Predictions of a model fitted to DFT for possibly hypothetical materials

According to ML-r²SCAN, Rb₂KTlF₄ [P2/m] has a mh* of 3.23 m0.
At the ML-r2SCAN and PBEsol+U level, BS [R-3m] shows a high-frequency relative permittivity of 6.34.
At the ML-r2SCAN+rVV10 on a learned potential's paths level, interstitial Sb diffusion in GaSb [F-43m] (path: the easiest) shows a diffusion barrier of 0.32 eV.
At the ML-HSE06 + SOC level, GaSb/In0.5Al0.5As0.625Sb0.375 on GaAs(001) (remark: this method failed a lab check) shows a conduction band offset Ec(In₀.₅Al₀.₅As₀.₆₂₅Sb₀.₃₇₅) − Ec(GaSb) of -0.12 eV.
According to ML-HSE06, the P(Si) defect in NiSi₃P₄ [Pmn2₁] (remark: further charges may be stable) has a (0/+) defect level above the top of the valence band of 0.87 eV.
According to ML-r2SCAN+rVV10 with HSE06 band edges, ferroelectric orthorhombic ZrO₂(100) covered by Mg₂Sn(111) has a valence band offset Ev(Mg₂Sn) − Ev(ZrO₂) of 4.95 eV.
At the ML-r2SCAN+D3 level, a-Se₄₅Te₃₂As₁₉Ge₄ (remark: a learned potential made the glass) shows an energy of formation per atom of 0.02 eV per atom.
At the ML-r2SCAN+rVV10 level, FeCr₂Te₄ [C2/m] (remark: without LO-TO splitting) shows a highest Γ-point phonon frequency of 239 cm⁻¹.